All values below are estimates from a machine-learned model of what the named method would give, not calculations or measurements. Some random noise has been added.

For the relaxed separation energy per unit area of Ru(0001) bonded to PdCoO2(01-12) (delafossite structure) with 0.42 ML of B in between (remark: not checked against measurements), ML-r2SCAN yields 2.2 J/m².
Applied to the Al(111)/Zr-ended ZrB2(0001) (aluminium diboride structure) junction incorporating 1.2e15 N atoms per square centimetre (remark: this method has passed no lab check, and failed one on pairs that react), ML-r2SCAN+rVV10 gives the relaxed work of adhesion as 3.37 J/m².
Note on the Cr(110)/N-ended TaN(11-21) (ε-TaN structure) stack with 5.7 atoms/nm² of Si between the layers (remark: not checked against measurements): work of separation after relaxation with ML-r2SCAN is about 2.6 J/m2.
What does ML-r2SCAN give for the relaxed adhesion energy (work per area to split the interface, minimized over which surface keeps the impurity) of CoAl(110) on rutile-type TiO2(101) with 6.0 H atoms per square nanometre where the two meet (remark: not checked against measurements)? 0.77 J/m2.
ML-r2SCAN puts the relaxed film-substrate work of separation for the Ag(001)-on-W-ended tungsten carbide-type WC(0001) interface carrying Cr at a coverage of 0.45 ML (remark: not checked against measurements) at 2.3 J/m².
Method: ML-r2SCAN; property: relaxed work of separation (cost per unit area of detaching the film, with the impurity on the more favourable face); structure: In(101) on rock salt-type SrO(001) with an amount of F equivalent to 1/3 ML trapped beneath the film (remark: not checked against measurements); value: about 0.7 J/m².
